A fitted model's guesses for real and hypothetical materials.

[ML-r2SCANh] CaTa₆O₁₆ (calcium tantalum oxide) (#8): static dielectric constant κ = 43.9
[ML-r2SCAN+rVV10] FrCs2Sn3Sb3 (R-3c): G-modulus = 7.7 GPa